Machine-learning estimates, not calculations

compound	space group	system	theory	remark	result
HfO2	Pca21	S on O's site next to interstitial K	ML-hybrid DFT (HSE06)	shallow levels aren't counted	(+3/+1) defect level above the top of the valence band 1.87 eV
HfZrO4	Pc	Zn on Hf's site next to interstitial Mn, an ordered alloy	surrogate hybrid DFT (HSE06)	shallow levels aren't counted	(0/-1) defect level above the top of the valence band 3.33 eV